Neural-network predictions for possibly hypothetical materials:

formula, symmetry, system, functional, workfunction [eV]
Ba2NiRh(11-26) surface, "R3m, #160", -, ML-r2SCAN+rVV10, 2.43
Ir4Pd3(103) surface, "I4/mmm, #139", -, ML-r²SCAN, 5.12
Ba3Ca6Mg4Be2Sb6(0001) surface, "P-3m1, #164", -, ML-r²SCAN, 2.24
Re3Pt4(41-50) surface, "P63/m, #176", -, ML-r²SCAN, 5.15
Y2Mg5(010) surface, "Ibam, #72", -, ML-r²SCAN, 3.40
YPtSn2(100) surface, "P4/nmm, #129", -, ML-r²SCAN, 4.04
Zr8Nb8S31(112) surface, "P-1, #2", -, ML-r2SCAN+rVV10, 5.41
F2TaGa(100) surface, "Fm-3m, #225", -, ML-r²SCAN, 3.90
SrNi2Ga2(111) surface, "P4/nmm, #129", -, ML-r²SCAN, 3.37
FeHgGa2(110) surface, "P4/mmm, #123", -, ML-r²SCAN, 4.35
MgCrGe(201) surface, "Pnma, #62", -, ML-r2SCAN+rVV10, 3.99
ordered Sn3Sb0.5As3.5(0001) surface, "R-3, #148", -, ML-r²SCAN, 4.62
Rh13Ir2(100) surface, "P-1, #2", -, ML-r²SCAN, 4.97
Nb4GeB(110) surface, "P4/mcc, #124", -, ML-r²SCAN, 3.80
W2Mo, Pnnm, (111) surface, ML-r2SCAN+rVV10, 4.50
Ba2PtSn, P21/m, (100) surface, ML-r²SCAN, 2.00
TbCo2Si2, I4/mmm, (110) surface, ML-r²SCAN, 3.99
Se2Al(312) surface, "I4/mcm, #140", -, ML-r²SCAN, 5.50
RuFe3Si4(11-20) surface, "P-3m1, #164", -, ML-r²SCAN, 4.85
BaCo2N2(01-11) surface, "P-3m1, #164", -, ML-r²SCAN, 2.38
ScZrTiAl(102) surface, "P4/nmm, #129", -, ML-PBEsol, 3.82
Ti6C(2-1-11) surface, "P-31m, #162", -, ML-r²SCAN, 4.05
Co3GeSi2(10-12) surface, "P6/mmm, #191", -, ML-r²SCAN, 4.72
Ir7Ge, Fm-3m, (110) surface, ML-r²SCAN, 4.97